{"formula": "Hg impurity in Ni at T = 600 K", "xc": "ML-r2SCAN", "ΔG_seg at grain boundaries [eV]": -0.80}
{"formula": "Tc impurity in Pt at T = 400 K", "xc": "ML-r2SCAN", "ΔG_seg at grain boundaries [eV]": 0.00}
{"formula": "Cl impurity in Al at T = 750 K", "xc": "ML-r2SCAN", "ΔG_seg at grain boundaries [eV]": -1.40}
{"formula": "Ga impurity in Ag at T = 450 K", "xc": "ML-r2SCAN", "ΔG_seg at grain boundaries [eV]": -0.19}
{"formula": "In impurity in Rh at T = 600 K", "xc": "ML-r2SCAN", "ΔG_seg at grain boundaries [eV]": -0.53}
{"formula": "N impurity in Pt at T = 600 K", "xc": "ML-r2SCAN", "ΔG_seg at grain boundaries [eV]": -0.37}
{"formula": "La in Pt at 550 K", "xc": "ML-r2SCAN", "ΔG_seg at grain boundaries [eV]": -1.41}
{"formula": "Ba impurity in Al at T = 750 K", "xc": "ML-r2SCAN", "ΔG_seg at grain boundaries [eV]": -2.21}
{"formula": "I impurity in Mo at T = 450 K", "xc": "ML-r2SCAN", "ΔG_seg at grain boundaries [eV]": -1.77}
{"formula": "Ca impurity in Cu at T = 450 K", "xc": "ML-r2SCAN", "ΔG_seg at grain boundaries [eV]": -1.41}
{"formula": "Pd impurity in Al at T = 900 K", "xc": "ML-r2SCAN", "ΔG_seg at grain boundaries [eV]": -0.36}
{"formula": "Mg impurity in W at T = 600 K", "xc": "ML-r2SCAN", "ΔG_seg at grain boundaries [eV]": -0.77}
{"formula": "Mn in W at 550 K", "xc": "ML-r2SCAN", "ΔG_seg at grain boundaries [eV]": -0.66}
{"formula": "Re impurity in Al at T = 800 K", "xc": "ML-r2SCAN", "ΔG_seg at grain boundaries [eV]": -0.29}
{"formula": "Tc in Cu at 700 K", "xc": "ML-r2SCAN", "ΔG_seg at grain boundaries [eV]": -0.30}
{"formula": "Te impurity in Ti at T = 600 K", "xc": "ML-r2SCAN", "ΔG_seg at grain boundaries [eV]": -0.45}
{"formula": "Y impurity in Cu at T = 750 K", "xc": "ML-r2SCAN", "ΔG_seg at grain boundaries [eV]": -1.42}
{"formula": "Cr impurity in Ni at T = 600 K", "xc": "ML-r2SCAN", "ΔG_seg at grain boundaries [eV]": -0.18}
{"formula": "Ga impurity in Pd at T = 400 K", "xc": "ML-r2SCAN", "ΔG_seg at grain boundaries [eV]": -0.27}
{"formula": "H in Al at 850 K", "xc": "ML-r2SCAN", "ΔG_seg at grain boundaries [eV]": -0.18}
{"formula": "In impurity in Au at T = 500 K", "xc": "ML-r2SCAN", "ΔG_seg at grain boundaries [eV]": -0.26}
{"formula": "Sc impurity in Pd at T = 600 K", "xc": "ML-r2SCAN", "ΔG_seg at grain boundaries [eV]": -0.07}
{"formula": "P impurity in Rh at T = 900 K", "xc": "ML-r2SCAN", "ΔG_seg at grain boundaries [eV]": -1.44}
{"formula": "In impurity in Ni at T = 750 K", "xc": "ML-r2SCAN", "ΔG_seg at grain boundaries [eV]": -0.73}